intermetallic Mg4FePd (space group P4/mcc, #124) by ML-r²SCAN → highest spin moment in any atom-centred sphere 2.68 μB
Sm4Ge3S12 (space group R3c, #161), 300 K by ML-r²SCAN → tunnelling contribution as a percentage of thermal conductivity 48.8
Ce2Sc6Ge3O (space group P-42m, #111) by ML-r²SCAN → R(550 nm) 44.2 %
Cs3KThTeSe3 (space group Pnma, #62) by ML-r²SCAN+rVV10 → high-frequency edge of the phonon DOS 204 1/cm
Sr3Hf14Ag3SbAs10 (space group P63mc, #186) by ML-r²SCAN → inverse volume compressibility 103 GPa
Na3(CO3)F (space group R-3c, #167) by ML-r²SCAN shifted to the HSE06 gap → ordinary index no at 589 nm (E ⊥ c) 1.51
terbium manganese germanide TbMnGe2 (space group Immm, #71) by ML-r²SCAN → negative ratio of transverse to axial strain 0.211
B2TeSe2 (space group P-6m2, #187) by ML-r²SCAN and r²SCAN+rVV10 → ε_ionic 0.420